1. GaN with an Al₀.₅Si₀.₅O₁.₅N₀.₁₇ overlayer: ML-r2SCAN with hybrid band edges (remark: a learned potential made the glass; this method failed a lab check) electron barrier 3.38 eV
2. 4H-SiC with a Lu₀.₉Al₀.₁O₁.₅ overlayer: ML-r2SCAN with hybrid band edges (remark: a learned potential made the glass; this method failed a lab check) electron barrier 0.15 eV
3. Ga₂AsSb with a Eu₂O₃ overlayer: ML-r2SCAN with hybrid band edges (remark: a learned potential made the glass; this method failed a lab check) electron barrier 2.05 eV
4. 4H-SiC with a Nb₀.₆Y₀.₄O₁.₈Al₀.₂ overlayer: ML-r2SCAN with hybrid band edges (remark: a learned potential made the glass; this method failed a lab check) electron barrier -0.32 eV